This document contains no calculations or measurements, only machine-learned estimates of what each named method would give. Some random noise has been added.

When LiAlO2(100) (γ-LiAlO2 structure) coated with NiAl(110), with an amount of N equivalent to 0.14 ML at the boundary (remark: not checked against measurements) is treated with ML-r2SCAN, the work of separation (relaxed, with the impurity staying on whichever surface gives the lower energy) is 0.3 J/m².
Result for Ir(111) on fluorite-type CeO2(111) with C at a dose of 1.1e15 cm^-2 trapped beneath the film (remark: not checked against measurements), ML-r2SCAN level, relaxed film-substrate work of separation: 1.25 J/m2.
With the ML-r2SCAN+rVV10 functional, the interfacial work of separation (both surfaces relaxed, impurity retained by the one that binds it more strongly) for an interface holding a sheet density of 1.4e15 F atoms per cm² between Tl(0001) and aluminium diboride-type MgB2(10-11) (remark: this method has passed no lab check, and failed one on pairs that react) works out to 0.7 J/m².
When an interface holding 11.5 atoms of F per square nanometre between Cu(111) and RhSi(001) (FeSi structure) (remark: not checked against measurements) is treated with ML-r2SCAN, the relaxed separation work is 0.20 J/m2.
Note on YTaO4(-111) (M′-fergusonite structure) covered first with H at 2.9 atoms per nm² and then with Cd(0001) (remark: not checked against measurements): relaxed adhesion energy (work per area to split the interface, minimized over which surface keeps the impurity) with ML-r2SCAN is 0.2 J/m².
For Pt(111) bonded to Pt-ended delafossite-type PtCoO2(0001) with 10.4 H atoms per square nanometre in between (remark: not checked against measurements), ML-r2SCAN gives the relaxed interfacial work of separation as about 1.7 J/m2.
The predicted work of separation (relaxed, with the impurity staying on whichever surface gives the lower energy) for Re(0001) on wolframite-type MgWO4(-111) with H impurities at 9.7e14 cm⁻² trapped beneath the film (remark: not checked against measurements), using ML-r2SCAN, is about 0.29 J/m2.
The ML-r2SCAN+rVV10 number for the relaxed separation work (lower of the values for leaving the impurity on the film or on the substrate) of the Al(111)-on-B-ended HfB2(0001) (aluminium diboride structure) interface carrying Al at 0.89 monolayer coverage (remark: this method has passed no lab check, and failed one on pairs that react) is 2.4 J/m2.
